Neural-network predictions (not simulated directly)

[ML-r²SCAN with HSE06 band edges] IrGe–Ge(111) interface (remark: this method failed a lab check): n-SBH = 0.71 eV
[ML-r²SCAN with HSE06 band edges] Ni3Sn4–H-terminated diamond(111) interface (remark: this method failed a lab check): n-SBH = 4.86 eV
[ML-r²SCAN with HSE06 band edges] Nb–SiGe(110) interface (remark: this method failed a lab check): n-SBH = 0.59 eV
[ML-r²SCAN with HSE06 band edges] AuAl2–6H-SiC(0001) interface (remark: this method failed a lab check): n-SBH = 1.31 eV
[ML-r²SCAN with HSE06 band edges] YH2–AlN(10-10) interface (remark: this method failed a lab check): n-SBH = 2.20 eV
[ML-r²SCAN with HSE06 band edges] Zr2Si–InAlP2(110) interface (remark: this method failed a lab check): n-SBH = 0.93 eV
[ML-r²SCAN with HSE06 band edges] ScAs–CdZnTe2(110) interface (remark: this method failed a lab check): n-SBH = 0.59 eV
[ML-r²SCAN with HSE06 band edges] Hf5Si3 on 4H-SiC(0001) (remark: this method failed a lab check): n-SBH = 0.95 eV